Estimates for ideal, clean interfaces

Task: estimate the ML-r2SCAN+rVV10 result for cubic NiMnSb(110) on top of L12 trinickel silicide (110).
Answer: work of separation (WoS) 3.71 J/m^2

Q: What does ML-r2SCAN+rVV10 give for hexagonal BaAg₅(0001) on top of AlB2-type ThNi₂(101̄1)?
A: The work of separation (WoS) is 2.08 J/m^2.